{"formula": "AgBe2AlTe4", "sg": "I-42m", "xc": "ML-HSE06+D3", "estimated band gap [eV]": 2.37}
{"formula": "Mn2Ru5", "sg": "C2/c", "xc": "ML-r2SCAN, from the Fermi surface", "average Drude plasma frequency [eV]": 2.87}
{"formula": "P-3m1 CaCd2P2(10-11) on C2/c Li3TaO4(010)", "xc": "ML-r2SCAN+rVV10", "remark": "this method failed a lab check", "work of separation (WoS) [J m-2]": 0.68}
{"formula": "monoclinic Mn5Mg2Ba7O10F10", "sg": "P21/c, no. 14", "xc": "ML-r2SCAN+U", "hole effective mass m_h* [m₀]": 8.7}
{"formula": "triclinic TiTlLi3Se4", "sg": "P-1, no. 2", "xc": "ML-r2SCAN+rVV10", "formation energy [eV atom⁻¹]": -1.19}
{"formula": "AgMg(110) on YF3(001) (β-YF3 structure)", "xc": "ML-r2SCAN+rVV10", "remark": "this method failed a lab check", "interfacial cleavage energy [J m-2]": 0.86}
{"formula": "trigonal Co3Ti4Al2", "sg": "P-3m1, no. 164", "case": "neutral Al vacancy, μ_Al at the Al-rich limit", "xc": "ML-r2SCAN", "ΔE_f [eV]": 2.68}
{"formula": "β-Al0.75Ga1.25O3/β-AlGaO3 on β-Ga2O3(010)", "xc": "an ML model of a dielectric-dependent hybrid + spin-orbit coupling", "remark": "this method failed a lab check", "CBO (β-AlGaO3 relative to β-Al0.75Ga1.25O3) [eV]": 0.31}
{"formula": "tetragonal Ga2AsP", "sg": "P-4m2, no. 115", "case": "Si replacing Ga, in the growth environment that most promotes this defect", "xc": "ML-r2SCAN with HSE06 band edges", "remark": "further charges may be stable", "defect formation energy at mid-gap [eV]": 0.39}
{"formula": "orthorhombic CuBe3La4O10", "sg": "Pna21, no. 33", "xc": "ML-r2SCAN+U", "CBM effective mass [m₀]": 16.7}
{"formula": "trigonal Sn5Ti4O18", "sg": "P321, no. 150", "xc": "ML-r2SCAN and HSE06", "electronic contribution to the dielectric constant": 4.75}
{"formula": "triclinic C10H8N2O4S", "sg": "P-1, no. 2", "xc": "ML-r2SCAN+rVV10", "estimated band gap [eV]": 2.24}